Rough figures, taken from calculations and perturbed at random

At the approximate HSE06 level, the Ta–Si complex (Ta_Hf–Si_Hf) in HfZrO4 (HZO) in Pc, no. 7 (an ordered alloy) shows a (1+/1-) thermodynamic transition level above the valence band edge of 4.79 eV.
According to approximate HSE06, the N–F complex (N_O–F_O) in monoclinic hafnia in P2_1/c, no. 14 (remark: at or just beyond a band edge in HSE06) has a (1-/2-) thermodynamic transition level above the valence band edge of 5.61 eV.
At the approximate HSE06 level, the B–Al complex (B_Si–Al_Si) in hafnon (hafnium orthosilicate) (remark: the host may rearrange around Al_Si–B_Si(+1); Al_Si–B_Si can rearrange into a lower defect) shows a (1+/0) thermodynamic transition level above the valence band edge of 0.59 eV.
At the approximate HSE06 level, C on O's site next to interstitial Cu in alpha-Al2O3 in R-3c (remark: the host may rearrange around C_O–Cu_i(-3); a level of C_O–Cu_i may be missing) shows a (1-/3-) thermodynamic transition level above the valence band edge of 7.79 eV.